ML estimates for real and hypothetical materials

At the ML-r²SCAN level, Cs2GeO4Sr (I-4) shows a static permittivity of 10.2.
At the ML-r²SCAN level, In5At2Se5Cl7 (Fdd2) shows a mean lattice thermal conductivity with one isotope of each element at 300 K by the Boltzmann equation in r2SCAN of 0.47 W/(m K).
According to ML-r²SCAN, LaNb4O6 (P4/mmm) has an energy of formation of -2.68 eV per atom.
According to an ML model of a dielectric-dependent hybrid+SOC, the CaZrO3/KTaO3 heterojunction, (001) orientation, at the in-plane lattice constant of PrScO3 (remark: this method failed a lab check) has an electron barrier from the first layer into the second of -2.07 eV.